To the reader: each result here is what a machine-learned model estimates the named functional would give, not a calculation or measurement. Some random noise has been added.

As for the Sr (fcc)/Si(110) heterointerface hosting Mo at an interstitial site (remark: an idealized interface), the interfacial dopant segregation energy with ML-r2SCAN comes out at -1.5 eV.
Our ML-r2SCAN estimate of the interface segregation energy for a substitutional Al atom at the interface of SiGe(001) with an overlayer of Y3Si5 (remark: an idealized interface) is -1.39 eV.
If you need the segregation energy per atom (most stable interface position minus a position inside the semiconductor) for an interstitial Mn atom at the interface that Ge(110) forms with CoSi2 (remark: an idealized interface), ML-r2SCAN gives -3.90 eV.
The ML-HSE06 number for the binding energy (cost of moving the two defects far apart, all species neutral) of a defect pair in germanium with a single Ag interstitial next to the F-on-Ge substitution is 2.22 eV.
With exchange and correlation described by ML-r2SCAN, the work of adhesion (energy per area to part the interface into relaxed surfaces, leaving the impurity where the energy is lower) for Ta(110) in contact with Sr-ended orthorhombic perovskite-type SrHfO3(101) across an interface containing F at an areal density of 4.5 nm^-2 (remark: not checked against measurements) is about 0.9 J/m².
The ML-HSE06 binding energy of the added interstitial for the Ag interstitial bound to a dopant-vacancy complex of composition Sb3V in silicon (remark: all defects neutral) is 2.8 eV.
With the ML-r2SCAN functional, the dopant segregation energy (best interface site relative to the semiconductor interior, negative if the interface is preferred) for substitutional Sn on the Si site at the interface of Sr on Si(110) (remark: an idealized interface) works out to about -1.16 eV.
When an interstitial Al atom in the interfacial region of WGe2 (MoSi2 type)/Si(110) (remark: an idealized interface) is treated with ML-r2SCAN, the segregation energy (minimum dopant energy over interface sites minus its energy within the semiconductor) is -2.6 eV.
This section concerns the Bi_Ge substitutional defect in the interfacial region of Ti5Ge3/Ge(001) (remark: an idealized interface), whose interfacial segregation energy in ML-r2SCAN is -1.3 eV.
